1. tetragonal Sn₃ZnMg₄ (#123): ML-r2SCAN light transmittance τv of a 10 nm layer 18.1 %
2. SrAuSn4 (Pmma): ML-r2SCAN light transmittance τv of a 10 nm layer 18.4 %
3. monoclinic Cu₉Yb₃Ca₂Sr₂Ge₆C₅ (#5): ML-r2SCAN light transmittance τv of a 10 nm layer 36.0 %
4. hexagonal La₃Sn₂P₆Rh₂W₃ (#194): ML-r2SCAN light transmittance τv of a 10 nm layer 23.6 %
5. rhombohedral Zn₃SrGe (#166): ML-r2SCAN light transmittance τv of a 10 nm layer 18.0 %
6. tetragonal Ni₂Mg₄La (#136): ML-r2SCAN light transmittance τv of a 10 nm layer 22.1 %
7. orthorhombic SrSb₂ (#35): ML-r²SCAN+rVV10 light transmittance τv of a 10 nm layer 25.7 %
8. tetragonal Ga₃Rh₁₂Ta (#123): ML-r2SCAN light transmittance τv of a 10 nm layer 13.9 %